Estimates, from a fitted model

Columns: ML-estimated band gap [electron volts]; ML-estimated volume per atom [Å^3]; ML-estimated heat of formation [eV/at.]
ZrGeTe3.2Pd0.8: 0.34 26.3 -0.66
NaInO0.63Te1.37: 1.69 27.0 -1.01
tetragonal ZnGeSn0.04As1.96 (I-42d, no. 122): 1.10 22.6 -0.22
ZnBi1.92S0.08O6: 1.73 12.77 -1.12
Fe3RbBr7: 3.02 28.3 -1.04
Sr2Nb1.95V0.05S7: 1.37 22.9 -1.55
hexagonal I0.6Ga0.4N (P63mc, no. 186): 3.25 25.3 0.01
Ga2Sr6GeSe11: 2.29 27.2 -1.62
Sr2CBr2O3: 5.57 19.65 -2.50
Al2TiS5: 1.42 18.54 -1.38
Bi0.18Y0.82VO4: 3.14 13.56 -2.95
RbCu2BiS4: 1.26 23.7 -0.53
AlLi3As2: 1.87 17.77 -0.78
Al0.135Ga0.292Fe0.073In0.5P: 1.60 22.4 -0.40
Al0.85Ga0.15As0.8Sb0.2: 1.75 23.9 -0.49
hexagonal OSeSrZn (P63mc, no. 186): 3.05 20.7 -2.03
Mn2.25Eu0.75S2Se: 1.91 22.0 -1.30
Ag2Hf2Rb3As5S19: 1.99 25.1 -0.68
Cs2Te0.9S0.1Br6: 2.17 35.9 -1.17
ordered CsAl0.5Ga0.5S2: 4.03 30.1 -1.45
La0.2Al0.8As: 1.33 23.0 -0.77
TlGeBiTe2S: 0.56 29.9 -0.29
In1.4Ga0.6FeS4: 1.39 21.3 -0.74
cubic MoNaRbO4 (F-43m, no. 216): 4.51 17.64 -2.20
ClLi10N3: 2.55 12.35 -0.66
Zn3AsS3Sb: 1.38 22.0 -0.59
Sc2CuRb4Cl12: 2.92 27.2 -2.20
AlGaIn2P3.98Sb0.02: 2.17 22.7 -0.48
Sn0.85In0.15Hg2Se4: 1.02 27.9 -0.34
cubic Al0.85In0.15As0.8Sb0.2 (F-43m, no. 216): 1.76 24.6 -0.47
Ba2AsCrSe5: 1.10 27.3 -1.26
K4SnPb3I12: 1.71 42.1 -0.99